Sb0.54Se0.46 glass; ML-r2SCAN+D3 (remark: a learned potential made the glass); energy of formation per atom: -0.11 eV per atom
C2O5Zr(0001) (space group R-3m), from the bulk band edges; ML-HSE06; IP: 8.55 eV
ordered Cs0.125Rb0.875UAsO6 (space group Cc); ML-r2SCANh (remark: without LO-TO splitting); maximum zone-center phonon frequency (no LO-TO splitting): 976 cm⁻¹
Fe4Mn8Y (space group Cm); ML-r2SCAN (remark: without LO-TO splitting); maximum zone-center phonon frequency (no LO-TO splitting): 307 cm⁻¹